Estimates, from a fitted model

For each compound: ML-estimated phononic thermal conductivity [W/mK]; ML-estimated enthalpy of formation [eV/atom]; ML-estimated thermal conductivity [W/m·K]; ML-estimated characteristic Debye temperature [K]; ML-estimated volume per atom [Å^3]
LiLa4BiSe2S6: 1.0 -1.95 0.73 243 25
FeTeBi2 (Im-3): 1.2 -0.09 2.9 134 27
AsTa3O9: 2.0 -2.71 2.2 393 12.5